# ML estimates for possibly hypothetical materials

We ran ML-r²SCAN+rVV10 on hexagonal ordered K1.875Na1.125Sb (P63/mmc) and found that its predicted band gap is 1.0 eV.

When the monoclinic YInTa2O8 (110) surface (P2/c) is calculated with ML-r²SCAN+rVV10, the surface energy is 1.4 J/m².

We ran ML-HSE06 + SOC on In0.75Al0.25P/AlSb on GaSb(110) (remark: this method failed a lab check) and found that its hole barrier from the first layer into the second is -0.6 eV.

We ran ML-r²SCAN+rVV10 on the FeB-structured TiSi (110)–Ta (110) interface (remark: this method failed a lab check) and found that its work of separation is 3.8 J/m².

When a-SiO2/(Ce,Hg)O_x/a-HfO2 (Ce:Hg = 75:25 in the interlayer) is calculated with ML-r2SCAN (remark: a learned potential made the glass; this method failed a lab check; the HfO2 is largely crystalline), the threshold shift is -0.56 V.

We ran ML-HSE06 + SOC on the junction between Ga0.25Al0.75As and Ga0.75In0.25As, (001) orientation, at the in-plane lattice constant of GaAs (remark: this method failed a lab check) and found that its hole barrier from the first layer into the second is -0.5 eV.

We ran ML-r²SCAN+rVV10 on Ba2YGeS5 (Cmc21) and found that its plasma frequency is 2.2 eV.

When hexagonal LaRh3Cu2 (P6/mmm) is calculated with ML-r²SCAN+rVV10, the formation energy is -0.3 eV per atom.

When the (0001) surface of KHfS2 (R-3m) is calculated with ML-r2SCAN, the work function is 2.3 eV.

When (Ta2O5)0.587(SiO2)0.347(La2O3)0.066 glass is calculated with ML-r²SCAN+rVV10 (remark: a learned potential made the glass), the density is 6.4 g/cm³.

When the tetragonal SrSm2Se4 (102) surface (I-42d) (from the bulk band edges) is calculated with ML-HSE06 (remark: 4f levels left out), the ionization energy is 5.3 eV.

When monoclinic Sr5Ca6YPaN10 (P2/m) is calculated with ML-r2SCAN, the hole mass is 1.6 m_e.

When Si21Te64Se15 glass is calculated with ML-r²SCAN+rVV10 (remark: a learned potential made the glass), the Young's modulus is 16 GPa.

We ran ML-r²SCAN+rVV10 with HSE06 band edges on the cubic ZrO2 (111)/YNbO4 (010) heterojunction and found that its valence offset (film less substrate) is 0.7 eV.

We ran ML-r2SCAN on cubic Hf2Sn7S2O22 (Pa-3) (remark: without LO-TO splitting) and found that its highest zone-center phonon is 952 cm⁻¹.

When the interface between a-In0.6Si0.4O1.03N0.44 and InGaP2 is calculated with ML-r²SCAN with hybrid band edges (remark: a learned potential made the glass; this method failed a lab check), the electron barrier is -0.2 eV.

We ran ML-r2SCAN on orthorhombic Ba4Al20Ag7Au21 (Cmcm) and found that its formation energy is -0.5 eV per atom.

We ran ML-r²SCAN+rVV10 on (Al2O3)0.351(ZnO)0.649 glass (remark: a learned potential made the glass) and found that its formation energy is -2.5 eV/atom.

When triclinic La8IrAu2C (P-1) is calculated with ML-r2SCAN, the formation energy is -0.5 eV per atom.

We ran ML-r²SCAN+rVV10 on Nb and Mn on each other's sites in monoclinic MnNb2Te4 (C2/m) (charge: 0) and found that its energy to exchange two nearby atoms is 1.1 eV.

We ran ML-r2SCAN on trigonal TaAl28VCu7Pt23 (P3m1) and found that its shear modulus is 69 GPa.

When the NbBO4 (110)/SrO (100) heterojunction is calculated with ML-r²SCAN+rVV10 with HSE06 band edges, the valence offset (film less substrate) is -3.2 eV.

When the rhombohedral Mo3Os2B2 (11-20) surface (R-3m) is calculated with ML-r2SCAN, the surface energy is 3.0 J/m².

We ran ML-r2SCAN on CaNi2Ag4 (I4/mmm) and found that its predicted band gap is 0.0 eV.

We ran ML-DD-r²SCANH with spin-orbit coupling on monoclinic Zr3AlInSi6N14 (P21/c) and found that its predicted band gap is 3.7 eV.

When tetragonal Ga3P7O22 (P-4m2) (at 300 K) is calculated with ML-r2SCAN, the isotopically pure lattice thermal conductivity is 2.3 W/(m K).

When amorphous Rh49K37Na14 oxide is calculated with ML-r²SCAN with HSE06's shift (remark: a learned potential made the glass; this method failed a lab check), the predicted Tauc gap is 3.2 eV.

We ran ML-r2SCAN on the orthorhombic LaIrCN (111) surface (Cccm) and found that its work function is 3.0 eV.

We ran ML-r2SCAN on the (111) surface of CuMn2S4 (Fd-3m) and found that its work function is 4.7 eV.

When (ZnO)0.598(Al2O3)0.149(SiO2)0.253 glass is calculated with ML-r²SCAN+rVV10 (remark: a learned potential made the glass), the density is 4.0 g/cm³.

We ran ML-HSE06 on triclinic SrBi2O(BO3)2 (P1) and found that its predicted band gap is 4.1 eV.

We ran ML-r²SCAN with HSE06 band edges on gallium replacing silicon (Ga_Si) in β-silicon triboride (in the growth that favours it most) (remark: further charges may be stable) and found that its formation energy with Fermi level in mid gap is 0.9 eV.